Predictions of a model fitted to DFT for possibly hypothetical materials (not simulated directly).

formula; space group; case; functional; result
Lu6FeSb2; P-62m; (20-21) surface; ML-r2SCAN+rVV10; vacuum work function 3.4 eV
Cu2MgGeTeS3; Cm; -; ML-r²SCAN; valence-band hole effective mass 0.8 mₑ
film of ZnSe(110) (F-43m) on Cu2HgSiTe4(001) (I-42m); -; -; ML-r2SCAN+rVV10 with HSE06 band edges; valence band lineup (ZnSe measured from Cu2HgSiTe4) -1.5 eV
TiZn3 on InGaAs2(001); -; -; ML-r²SCAN; interfacial energy 0.5 J/m²
Ga2O2(SeO3); P-1; -; ML-r²SCAN; low-frequency dielectric constant 10
ZrNi2Si2 on BP(110); -; -; ML-r²SCAN; interfacial energy 1.8 J/m²
Cu7Zn2Al; Amm2; -; ML-r²SCAN; E_form -0.1 eV atom⁻¹
CNAS (Ca3Al3NbSi2O14); -; -; ML-r²SCAN; low-frequency dielectric constant 17
La4Ge3C5Se; Immm; lanthanum vacancy (V(La)) diffusion, path: the easiest; ML-r2SCAN on a learned potential's paths; migration barrier Em 1.7 eV
FeRhTe; P4/nmm; -; ML-r²SCAN; modulus of elasticity in shear 35 GPa
Sn3GeO4; P4mm; -; ML-r²SCAN; estimated VBM–CBM gap 0.6 eV
YMgCu2P9; Cmce; neutral copper vacancy, Cu-rich; ML-r²SCAN; defect formation enthalpy ΔHf 1.2 eV